* non-crystalline Se0.48Ge0.42Sn0.1: ML-r²SCAN (remark: a learned potential made the glass) total dielectric constant (electronic + ionic) 26.0
* amorphous SiO2/HfO2 with an oxide layer of 75% Li and 25% Be: ML-r²SCAN (remark: a learned potential made the glass; this method failed a lab check; the HfO2 is largely crystalline) Vth shift -0.677 V
* amorphous Zr60La33Fe7 oxide: ML-r2SCAN with HSE06's shift (remark: a learned potential made the glass; this method failed a lab check) predicted optical band gap Eg from the Tauc plot 4.79 eV
* (10-2) Cs4S3 surface [P21/c, No. 14], from the bulk band edges: ML-r2SCAN+rVV10 E_vac − E_VBM 2.49 eV
* BaTe2O6Cl2 [P-3m1]: ML-r²SCAN predicted bandgap energy 2.68 eV
* orthorhombic SrCaSn(100)/cubic BP(100) interface: ML-r2SCAN+rVV10 with HSE06 band edges valence-band edge of SrCaSn above that of BP 0.49 eV
* amorphous Ga15Si12Se57S16: an ML model of a learned potential density 3.59 g/cc
* SrZr2CrSe3 [Cm]: ML-HSE06 predicted bandgap energy 0.00 eV